Predictions of a model fitted to DFT (not calculations):

| Compound | Space group | Theory | Transverse sound speed [km/s] |
|---|---|---|---|
| tetragonal Sr₄V₄Cu₃Ge₈Pd | P4mm | ML-DFT-r2SCAN | 2.79 |
| La6Bi2AsTe3 | C2/m | ML-r²SCAN+rVV10 | 2.14 |
| monoclinic ScTeSe₄ | C2/m | ML-r²SCAN+rVV10 | 1.63 |
| monoclinic BiNbS₄ | P2₁/c | ML-r²SCAN+rVV10 | 1.91 |
| half-Heusler yttrium platinum antimonide | - | ML-DFT-r2SCAN | 2.33 |
| tetragonal BaSrMg₂Ge₂ | P4mm | ML-DFT-r2SCAN | 2.60 |
| monoclinic Hf₇TeO₁₆ | C2 | ML-DFT-r2SCAN | 3.07 |
| monoclinic RbCuGa(PO₄)₂ | P2₁/c | ML-DFT-r2SCAN | 3.03 |
| monoclinic Y₂NiSn₂ | C2/m | ML-DFT-r2SCAN | 2.55 |
| Ag4ZnIn2 | C2/m | ML-DFT-r2SCAN | 1.56 |
| Ba3Sc3ZnSnC2 | Pm-3m | ML-DFT-r2SCAN | 2.67 |
| orthorhombic SrLi₃AlAg₃ | Imm2 | ML-DFT-r2SCAN | 1.80 |
| tetragonal BaIr₄Ge₄ | I4/m | ML-DFT-r2SCAN | 2.01 |
| Rh2InSi2 | P-3m1 | ML-DFT-r2SCAN | 2.46 |
| tetragonal Ba₂Mg₂VRh₆Au₂ | P4/mmm | ML-DFT-r2SCAN | 1.91 |
| rhombohedral Ni₂FeAsO₆ | R3 | ML-r²SCAN+U | 4.12 |
| tetragonal Y₂MgIn₂ | P4/mbm | ML-DFT-r2SCAN | 2.51 |
| NdScNi | Pnma | ML-DFT-r2SCAN | 1.73 |
| orthorhombic In₂BeIrO₆ | Fmmm | ML-DFT-r2SCAN | 2.99 |
| tetragonal BaMnNiGe₂ | I-4m2 | ML-DFT-r2SCAN | 2.36 |
| Te2CO7 | Pmn21 | ML-r²SCAN+rVV10 | 2.38 |
| trigonal Sn₂PdGa₃ | P3m1 | ML-DFT-r2SCAN | 1.70 |
| TbTmSnIr2 | I-4 | ML-DFT-r2SCAN | 1.62 |
| rhombohedral N₄CuMgGa₂ | R-3m | ML-DFT-r2SCAN | 3.59 |
| orthorhombic Hf₂BaCoCu₂Ag₃ | Amm2 | ML-DFT-r2SCAN | 1.82 |
| monoclinic C₁₀H₈I₂N₂O₂Pb | C2/c | ML-r²SCAN+rVV10 | 1.30 |
| orthorhombic KAl₁₁Fe₆Co | Fmmm | ML-DFT-r2SCAN | 3.28 |
| hexagonal Nb₂Ni₃Cu | P6₃/mmc | ML-DFT-r2SCAN | 3.16 |
| ZnCrRhO4 | Imma | ML-r²SCAN+U | 3.32 |
| cubic LaTa₂CoOs₆C₃ | Fm-3m | ML-DFT-r2SCAN | 3.00 |
| tetragonal Hf₃Co₂SiMo₃Ru | P4/mmm | ML-DFT-r2SCAN | 2.96 |
| monoclinic C₃₀H₁₆N₄ | P2₁/c | ML-r²SCAN+rVV10 | 2.07 |